amorphous 52Nb$_2$O$_5$·48Al$_2$O$_3$ / ML-r2SCAN+rVV10 (remark: a learned potential made the glass) / mass density (ρ) 4.02 g cm⁻³
amorphous Co58P19Zr18Si5 / ML-DFT-r2SCAN (remark: a learned potential made the glass) / mass density (ρ) 7.48 g cm⁻³
amorphous 76.8SnO$_2$·8.1In$_2$O$_3$·15.1ZnO / ML-r2SCAN+rVV10 (remark: a learned potential made the glass) / mass density (ρ) 6.55 g cm⁻³
amorphous Ti58Zr42 oxide / ML-r2SCAN+rVV10 (remark: a learned potential made the glass) / mass density (ρ) 4.65 g cm⁻³
amorphous Sb18Ge16S66 / ML-r2SCAN+rVV10 (remark: a learned potential made the glass) / mass density (ρ) 3.25 g cm⁻³
amorphous As65Ge7Se28 / ML-r2SCAN+rVV10 (remark: a learned potential made the glass) / mass density (ρ) 4.59 g cm⁻³
amorphous Ta79Al13Ni8 oxide / ML-r2SCAN+rVV10 (remark: a learned potential made the glass) / mass density (ρ) 7.07 g cm⁻³
amorphous Y$_{0.59}$Al$_{0.41}$O$_{0.93}$N$_{0.38}$ / ML-r2SCAN+rVV10 (remark: a learned potential made the glass) / mass density (ρ) 4.42 g cm⁻³
amorphous Ge$_{27}$Se$_{70}$S$_3$ / ML-r2SCAN+rVV10 (remark: a learned potential made the glass) / mass density (ρ) 4.06 g cm⁻³
amorphous Bi$_{29}$Sb$_{26}$Se$_{45}$ / ML-r2SCAN+rVV10 (remark: a learned potential made the glass) / mass density (ρ) 6.23 g cm⁻³
amorphous Na$_{61}$W$_{17}$Cu$_{15}$Si$_7$ / ML-DFT-r2SCAN (remark: a learned potential made the glass) / mass density (ρ) 4.08 g cm⁻³
amorphous Mg78Te22 oxide / ML-r2SCAN+rVV10 (remark: a learned potential made the glass) / mass density (ρ) 4.00 g cm⁻³
amorphous Si25Te30Se45 / ML-r2SCAN+rVV10 (remark: a learned potential made the glass) / mass density (ρ) 3.98 g cm⁻³
amorphous 57TeO$_2$·43BaO / ML-r2SCAN+rVV10 (remark: a learned potential made the glass) / mass density (ρ) 5.28 g cm⁻³
amorphous 62.6SiO$_2$·27.5ZrO$_2$·6.6Y$_2$O$_3$·3.3Nb$_2$O$_5$ / ML-r2SCAN+rVV10 (remark: a learned potential made the glass) / mass density (ρ) 3.52 g cm⁻³
amorphous 31.2Bi$_2$O$_3$·40ZrO$_2$·16.8Al$_2$O$_3$·12Ga$_2$O$_3$ / ML-r2SCAN+rVV10 (remark: a learned potential made the glass) / mass density (ρ) 6.47 g cm⁻³
amorphous 37.9Lu$_2$O$_3$·41.4SiO$_2$·20.7SrO / ML-r2SCAN+rVV10 (remark: a learned potential made the glass) / mass density (ρ) 6.54 g cm⁻³
amorphous Si98Co2 oxide / ML-r2SCAN+rVV10 (remark: a learned potential made the glass) / mass density (ρ) 2.24 g cm⁻³
amorphous Ni$_{90}$Al$_{10}$ / ML-DFT-r2SCAN (remark: a learned potential made the glass) / mass density (ρ) 8.39 g cm⁻³
amorphous Sb53Ge17Se22Te8 / ML-r2SCAN+rVV10 (remark: a learned potential made the glass) / mass density (ρ) 5.68 g cm⁻³
amorphous Ta$_{46}$Mo$_{10}$Si$_{28}$B$_{16}$ / ML-DFT-r2SCAN (remark: a learned potential made the glass) / mass density (ρ) 11.61 g cm⁻³
amorphous P24Ge56Se20 / ML-r2SCAN+rVV10 (remark: a learned potential made the glass) / mass density (ρ) 4.56 g cm⁻³
amorphous Ge$_{38}$Si$_{19}$Sb$_8$Te$_{35}$ / ML-r2SCAN+rVV10 (remark: a learned potential made the glass) / mass density (ρ) 5.00 g cm⁻³
amorphous Ni$_{61}$Nb$_{39}$ / ML-DFT-r2SCAN (remark: a learned potential made the glass) / mass density (ρ) 8.88 g cm⁻³